Learned estimates of DFT results for materials that may not exist

Task: estimate the ML-r2SCAN+rVV10 result for a-Ge<sub>29</sub>Se<sub>40</sub>S<sub>31</sub> (at.%) (remark: a learned potential made the glass).
Answer: Young's modulus (Y) 13.6 GPa

Task: estimate the ML-r2SCAN+rVV10 result for amorphous In31Co29W25Zn15 oxide (remark: a learned potential made the glass).
Answer: Young's modulus (Y) 75 GPa

Task: estimate the ML-r2SCAN+rVV10 result for amorphous Al59Y23Ir18 oxide (remark: a learned potential made the glass).
Answer: Young's modulus (Y) 126 GPa

Q: What does ML-r2SCAN+rVV10 give for amorphous Co61Te39 oxide (remark: a learned potential made the glass)?
A: The Young's modulus (Y) is 63 GPa.

Q: What does ML-r2SCAN give for amorphous Hf38Ni25Nb37 (remark: a learned potential made the glass; the modulus is about 15% above a fully relaxed glass's)?
A: The Young's modulus (Y) is 98 GPa.

Task: estimate the ML-r2SCAN+rVV10 result for a-(Al<sub>2</sub>O<sub>3</sub>)<sub>0.52</sub>(SiO<sub>2</sub>)<sub>0.228</sub>(Lu<sub>2</sub>O<sub>3</sub>)<sub>0.106</sub>(BaO)<sub>0.146</sub> (remark: a learned potential made the glass).
Answer: Young's modulus (Y) 105 GPa

Q: What does ML-r2SCAN+rVV10 give for a-(Al<sub>2</sub>O<sub>3</sub>)<sub>0.282</sub>(TiO<sub>2</sub>)<sub>0.436</sub>(HfO<sub>2</sub>)<sub>0.282</sub> (remark: a learned potential made the glass)?
A: The Young's modulus (Y) is 144 GPa.

Task: estimate the ML-r2SCAN+rVV10 result for a-As<sub>25</sub>Sb<sub>19</sub>Te<sub>25</sub>Se<sub>31</sub> (at.%) (remark: a learned potential made the glass).
Answer: Young's modulus (Y) 18.7 GPa

Q: What does ML-r2SCAN+rVV10 give for a-Sb<sub>56</sub>Te<sub>6</sub>Se<sub>38</sub> (at.%) (remark: a learned potential made the glass)?
A: The Young's modulus (Y) is 24.0 GPa.

Q: What does ML-r2SCAN+rVV10 give for amorphous C44Si51H5 at 2.418 g/cm³ (remark: a learned potential made the glass)?
A: The Young's modulus (Y) is 194 GPa.

Q: What does ML-r2SCAN+rVV10 give for a-(La<sub>2</sub>O<sub>3</sub>)<sub>0.47</sub>(Al<sub>2</sub>O<sub>3</sub>)<sub>0.3</sub>(B<sub>2</sub>O<sub>3</sub>)<sub>0.23</sub> (remark: a learned potential made the glass)?
A: The Young's modulus (Y) is 81 GPa.

Task: estimate the ML-r2SCAN result for Hf<sub>78</sub>P<sub>22</sub> amorphous alloy (at.%) (remark: a learned potential made the glass; the modulus is about 15% above a fully relaxed glass's).
Answer: Young's modulus (Y) 130 GPa

Q: What does ML-r2SCAN+rVV10 give for a-(ZrO<sub>2</sub>)<sub>0.38</sub>(TiO<sub>2</sub>)<sub>0.37</sub>(HfO<sub>2</sub>)<sub>0.25</sub> (remark: a learned potential made the glass)?
A: The Young's modulus (Y) is 135 GPa.

Q: What does ML-r2SCAN give for Fe<sub>60</sub>W<sub>7</sub>Ti<sub>6</sub>B<sub>27</sub> amorphous alloy (at.%) (remark: a learned potential made the glass; the modulus is about 15% above a fully relaxed glass's)?
A: The Young's modulus (Y) is 193 GPa.

Task: estimate the ML-r2SCAN+rVV10 result for amorphous C55Si28H17 at 2.788 g/cm³ (remark: a learned potential made the glass).
Answer: Young's modulus (Y) 279 GPa

Task: estimate the ML-r2SCAN result for Fe<sub>71</sub>Ta<sub>15</sub>Si<sub>3</sub>B<sub>11</sub> amorphous alloy (at.%) (remark: a learned potential made the glass; the modulus is about 15% above a fully relaxed glass's).
Answer: Young's modulus (Y) 159 GPa

Q: What does ML-r2SCAN+rVV10 give for a-Mg<sub>0.7</sub>Al<sub>0.18</sub>B<sub>0.12</sub>O<sub>1.07</sub>N<sub>0.06</sub> (remark: a learned potential made the glass)?
A: The Young's modulus (Y) is 120 GPa.

Task: estimate the ML-r2SCAN+rVV10 result for a-(TeO<sub>2</sub>)<sub>0.817</sub>(Nb<sub>2</sub>O<sub>5</sub>)<sub>0.183</sub> (remark: a learned potential made the glass).
Answer: Young's modulus (Y) 54 GPa

Task: estimate the ML-r2SCAN+rVV10 result for amorphous W39Ba32Al29 oxynitride with 44% N (remark: a learned potential made the glass).
Answer: Young's modulus (Y) 68 GPa

Task: estimate the ML-r2SCAN+rVV10 result for a-(TiO<sub>2</sub>)<sub>0.83</sub>(P<sub>2</sub>O<sub>5</sub>)<sub>0.17</sub> (remark: a learned potential made the glass).
Answer: Young's modulus (Y) 86 GPa

Q: What does ML-r2SCAN+rVV10 give for a-W<sub>36</sub>Sb<sub>9</sub>Se<sub>55</sub> (at.%) (remark: a learned potential made the glass)?
A: The Young's modulus (Y) is 48.8 GPa.

Q: What does ML-r2SCAN+rVV10 give for amorphous Cr52Al34P14 oxide (remark: a learned potential made the glass)?
A: The Young's modulus (Y) is 62 GPa.

Task: estimate the ML-r2SCAN+rVV10 result for a-Ba<sub>15</sub>Te<sub>51</sub>Se<sub>34</sub> (at.%) (remark: a learned potential made the glass).
Answer: Young's modulus (Y) 20.7 GPa

Q: What does ML-r2SCAN+rVV10 give for amorphous Bi65Zn20Ta15 oxide (remark: a learned potential made the glass)?
A: The Young's modulus (Y) is 54 GPa.

Q: What does ML-r2SCAN+rVV10 give for a-(HfO<sub>2</sub>)<sub>0.726</sub>(Ga<sub>2</sub>O<sub>3</sub>)<sub>0.172</sub>(Ta<sub>2</sub>O<sub>5</sub>)<sub>0.102</sub> (remark: a learned potential made the glass)?
A: The Young's modulus (Y) is 131 GPa.

Task: estimate the ML-r2SCAN+rVV10 result for a-In<sub>51</sub>Ge<sub>40</sub>P<sub>5</sub>S<sub>4</sub> (at.%) (remark: a learned potential made the glass).
Answer: Young's modulus (Y) 55 GPa

Q: What does ML-r2SCAN+rVV10 give for a-Hf<sub>0.74</sub>La<sub>0.21</sub>Si<sub>0.05</sub>O<sub>0.89</sub>N<sub>0.67</sub> (remark: a learned potential made the glass)?
A: The Young's modulus (Y) is 133 GPa.

Task: estimate the ML-r2SCAN+rVV10 result for amorphous Al35Si15Sb9Te41 (remark: a learned potential made the glass).
Answer: Young's modulus (Y) 39.7 GPa

Task: estimate the ML-r2SCAN+rVV10 result for a-Lu<sub>82</sub>C<sub>6</sub>N<sub>12</sub> (at.%, ρ = 2.503 g/cm³) (remark: a learned potential made the glass).
Answer: Young's modulus (Y) 78 GPa

Q: What does ML-r2SCAN+rVV10 give for amorphous B43H36Si15O6 at 1.690 g/cm³ (remark: a learned potential made the glass)?
A: The Young's modulus (Y) is 61 GPa.

Task: estimate the ML-r2SCAN+rVV10 result for a-(Al<sub>2</sub>O<sub>3</sub>)<sub>0.587</sub>(MgO)<sub>0.27</sub>(SiO<sub>2</sub>)<sub>0.143</sub> (remark: a learned potential made the glass).
Answer: Young's modulus (Y) 140 GPa

Task: estimate the ML-r2SCAN+rVV10 result for amorphous Ge15Ga19As11Se55 (remark: a learned potential made the glass).
Answer: Young's modulus (Y) 28.0 GPa